Rb4PaU3S12 (P4/nmm, No. 129), Sr at the Rb position
functional: ML-r2SCAN+rVV10 with HSE06 band edges
remark: further charges may be stable
charge-state transition level (+/0) referenced to the VBM: 1.33 eV

hexagonal cadmium sulfide (10-10) with a cubic indium oxide (100) overlayer
functional: ML-r2SCAN+rVV10 with HSE06 band edges
valence-band edge of In2O3 above that of CdS: -1.16 eV

ordered MgSn0.5Si0.5As2 (I-4, No. 82), (110) face
functional: ML-r2SCAN+rVV10
surface energy σ: 0.84 J m⁻²

YIn3/H-terminated diamond(001)
functional: ML-r²SCAN
interfacial energy γ: 0.95 J m⁻²